# Properties predicted by machine learning for real and hypothetical materials

ML-DFT (r2SCAN) predicts that BaZn2 (C2/c, No. 15) has an elastic stiffness C12 of 23 GPa.

ML-r2SCAN+U gives Ca3O12V5 (C2/c, No. 15) an elastic stiffness C12 of 99 GPa.